Machine-learning estimates, not calculations

estimated HSE06 run on beta-Si3N4 in P63/m, nearest-neighbour configuration of the Si vacancy and a single K interstitial (remark: shallow levels aren't counted) finished: 0/-1 level below the conduction band minimum = 4.75 eV